However they are worded, all statements below give machine-learned estimates of the named method's results, not calculations or measurements. Some random noise has been added.

Here the binding energy of the complex (neutral pair from neutral constituents, positive = bound) for a defect pair of niobium at a substitutional site and the sodium interstitial in diamond (C) is given by ML-estimated HSE06 as 1.9 eV.
Applied to Nb on Si's site next to Pt on Si's site in diamond cubic Si (Fd-3m), ML-estimated HSE06 gives the E_bind (neutral defects, > 0 is attractive) as 2.1 eV.
Going by ML-estimated r2SCAN, the segregation energy (dopant energy at the best interface site minus that inside the semiconductor) for C on a host lattice site at the interface that Si(100) forms with NiGe (MnP type) (remark: an idealized interface) should be -0.8 eV.
[ML-estimated r²SCAN+rVV10] The work of separation (relaxed, with the impurity staying on whichever surface gives the lower energy) for tugarinovite-type WO2(111) coated with Sb(0001), with 13.7 O atoms per square nanometre at the boundary (remark: this method has passed no lab check, and failed one on pairs that react) is about 0.87 J/m2.
Turning to the B_W substitutional defect in the first coordination shell of Ta occupying one W site in ML WS2, the ML-estimated HSE06 pair binding energy (energy of the isolated neutral defects minus that of the neutral pair) amounts to 0.53 eV.
The ML-estimated HSE06 prediction for the binding energy (positive if they attract) (between neutral defects) of the Ag$_{i}$-Mg$_{Ti}$ associate in tetragonal SrTiO$_{3}$ is about 3.3 eV.
For a system consisting of an interstitial silver atom paired with an interstitial manganese atom in zinc-blende ZnTe, the ML-estimated HSE06 Eb (positive if bound) for neutral pair from neutral constituents is 0.63 eV.
The interstitial-to-cluster binding energy for the Cr_i defect attached to a dopant-vacancy complex of composition Al2V in germanium (Ge) (remark: all defects neutral), according to ML-estimated HSE06, is about 2.7 eV.
In ML-estimated HSE06, the binding energy (positive if they attract) (between neutral defects) associated with a complex of interstitial hafnium and interstitial titanium in wurtzite zinc(II) oxide (P6₃mc, #186) is -0.47 eV.
Here the segregation energy per atom (most stable interface position minus a position inside the semiconductor) for Be on the Si sublattice where HfRh meets Si(111) (remark: an idealized interface) is given by ML-estimated r2SCAN as about -1.8 eV.
The predicted segregation energy for the Ti_i defect where Zn meets SiGe(100) (remark: an idealized interface), using ML-estimated r2SCAN, is -1.71 eV.
For a sulfur–zinc defect pair (S_{i}–Zn_{W}) in tungstenite (tungsten disulphide) (P6_3/mmc), we find the ML-estimated HSE06 binding energy (positive means attraction) for neutral defects to be about 1.5 eV.
For the E_b (neutral pair from neutral constituents, positive if bound) for the Ag_{i}–Mo_{i} center in zincblende InP (F-43m), the ML-estimated HSE06 value is about 0.5 eV.
The table lists the ML-estimated HSE06 binding energy (positive if they attract) (between neutral defects) for Cu on Be's site next to F on O's site in wurtzite BeO (P63mc) as 6.5 eV.
Next is a complex of a substitutional Co impurity at the Al site and a substitutional C impurity at the As site in zinc blende aluminium arsenide, where ML-estimated HSE06 puts the binding energy (positive if they attract) (between neutral defects) at about 0.3 eV.
Here the work of adhesion (energy per area to part the interface into relaxed surfaces, leaving the impurity where the energy is lower) for Cr(110)/A-type sesquioxide-type La2O3(0001) with O at a dose of 1.2e15 cm^-2 between film and substrate (remark: this method failed a lab check: a work of adhesion's change between two substrates) is given by ML-estimated r²SCAN+rVV10 as 1.2 J/m2.
The ML-estimated r2SCAN prediction for the relaxed work of separation (impurity left on the energetically preferred surface) of Nb(110) on S-terminated 211 MAX-type Ti2SC(0001) with 7.9e14 S atoms per square centimetre between them (remark: not checked against measurements) is 0.1 J/m2.
Estimated binding energy of the complex (positive means attraction) for neutral pair from neutral constituents for the complex formed by carbon replacing tellurium and antimony replacing tellurium (C_Te–Sb_Te) in Cd1 Te1 (ML-estimated HSE06): 0.2 eV.
